Estimates from a network trained on simulations for materials that may not exist (not first-principles results):

| Compound | Symmetry | Case | Functional | Remark | Result |
|---|---|---|---|---|---|
| MgAg/Si(110) stack | - | - | ML-r²SCAN | - | interfacial energy 0.89 J m-2 |
| Pt2B(10-10)/AlN(10-10), coincidence cell 2 | - | - | ML-r2SCAN+rVV10 with HSE06 band edges | this method failed a lab check | n-SBH 3.10 eV |
| Ti3Sn6Pb6O28 | P-1 | - | ML-r²SCAN | - | electronic part of the relative permittivity at the r²SCAN level 6.07 |
| Ta6C2P(113) slab | P42/mnm | - | ML-r²SCAN | - | surface formation energy 2.69 J m-2 |
| TiCoSb(110) with a GaSe(0001) [P63/mmc] overlayer | - | - | ML-r2SCAN+rVV10 | this method failed a lab check | interfacial work of separation 0.51 J m-2 |
| CsZnP(10-13) slab | P63/mmc | from the bulk band edges | ML-HSE | - | valence band maximum below the vacuum level 2.77 eV |
| Ba2ZnGa | P21/m | - | ML-r²SCAN | - | elastic shear modulus 9.3 GPa |
| Zr2Cr4Si5 | Ibam | Vac_Si× defect, silicon chemical potential at its upper limit | ML-r²SCAN | - | defect formation enthalpy ΔHf 1.97 eV |
| Ba2ZnO3 | C2/c | - | ML-r2SCAN0 | without LO-TO splitting | top zone-centre optical mode 631 cm⁻¹ |
| Ag3SbS4 | Pmn21 | - | ML-r²SCAN | without LO-TO splitting | top zone-centre optical mode 357 cm⁻¹ |
| CuAu(101) on LaScO3(010) (orthorhombic perovskite structure) | - | - | ML-r2SCAN+rVV10 with HSE06 band edges | - | n-SBH 3.55 eV |
| Na6NpO6 | Pm | - | ML-r²SCAN | - | elastic shear modulus 28.1 GPa |